Learned estimates of DFT results for materials that may not exist (not calculations)

formula; space group; method; refractive index (RI)
PdZnHfSrS₂O₁₁; P1̄; ML-HSE06; 1.76
C₂H₁₀F₁₀N₂Np₂; C2/c; ML-r²SCAN+rVV10 and HSE06; 1.601
Bi₂MgTe₄; R3̄m; ML-HSE06; 4.00
CoZn₂K₂F₈; P1; ML-HSE06; 1.445
CuMgPSO₈; C2; ML-r²SCAN and r²SCAN+rVV10; 1.90
SnMn₃SO₇; C2/m; ML-r²SCAN+U and HSE06; 1.85
indium monosulfide; P6₃/mmc; ML-HSE06; 2.44
CsPbO₃; P6₃cm; ML-r²SCAN+U and HSE06; 1.94
Al₁₀Ge₂O₁₉; Cmc2₁; ML-HSE06; 1.647
AgCdGaS3; Cm; ML-r²SCAN and r²SCAN+rVV10; 2.46
CaSr2(PO4)2; P-1; ML-HSE06; 1.644
CeLiO₂; P2₁/c; ML-r²SCAN+U and HSE06; 2.02